# Predictions of a model fitted to DFT for materials that may not exist

[ML-HSE] Ag3 O3 Se1 Ta1 (No. 161), V_Ta defect (remark: further charges may be stable): trap level Et − Ev (1+/0) = 0.40 eV
[ML-DD-RSH-CAM] potassium peroxide (K2O2) (No. 189), F_O defect (remark: further charges may be stable): trap level Et − Ev (1+/0) = 2.33 eV
[ML-r²SCAN with HSE06 band edges] Co1 N3 Sr1 (No. 12), N_Sr defect (remark: further charges may be stable): trap level Et − Ev (1+/0) = 0.53 eV
[ML-r²SCAN with HSE06 band edges] zinc pyrovanadate (Zn2V2O7) (No. 15), H_i defect (remark: further charges may be stable): trap level Et − Ev (1+/0) = 2.70 eV
[ML-HSE] Sr2Si (Pnma), P on Si's site (remark: further charges may be stable): trap level Et − Ev (1+/0) = 0.81 eV
[ML-HSE] Ge1 O6 Zr2 (No. 2), V_O defect (remark: further charges may be stable): trap level Et − Ev (1+/0) = 3.00 eV
[ML-DD-RSH-CAM] C8H12Br2O4 (No. 14), V_Br defect (remark: further charges may be stable): trap level Et − Ev (1+/0) = 3.53 eV
[ML-r²SCAN with HSE06 band edges] silver yttrium molybdate (YAgMo2O8) (No. 12), V_Y defect (remark: further charges may be stable): trap level Et − Ev (1+/0) = 0.67 eV
[ML-r²SCAN+rVV10 with HSE06 band edges] Mg3 Te4 Zn1 (No. 115), Mg_i defect (remark: further charges may be stable): trap level Et − Ev (1+/0) = 2.42 eV
[ML-DD-RSH-CAM] C2 Lu2 O7 (No. 84), V_O defect (remark: further charges may be stable): trap level Et − Ev (1+/0) = 4.61 eV
[ML-HSE] ZnC2O4 (P21/c), Cl on O's site (remark: further charges may be stable): trap level Et − Ev (1+/0) = 3.23 eV
[ML-r²SCAN with HSE06 band edges] Cu1 O6 Ta1 W1 (No. 113), V_O defect (remark: further charges may be stable): trap level Et − Ev (1+/0) = 1.28 eV
[ML-HSE] Ca5 S4 Se1 (No. 12), Cl_S defect (remark: further charges may be stable): trap level Et − Ev (1+/0) = 3.22 eV
[ML-HSE] Be2Sn2As3P (C2), Sb on Sn's site (remark: further charges may be stable): trap level Et − Ev (1+/0) = 1.05 eV
[ML-r²SCAN+rVV10 with HSE06 band edges] La2 Mg1 Te5 Zn1 (No. 36), Al_Zn defect (remark: further charges may be stable): trap level Et − Ev (1+/0) = 1.33 eV
[ML-r²SCAN+rVV10 with HSE06 band edges] Al1 Ca3 Sb4 Sc1 (No. 1), Sb_Al defect (remark: further charges may be stable): trap level Et − Ev (1+/0) = 0.25 eV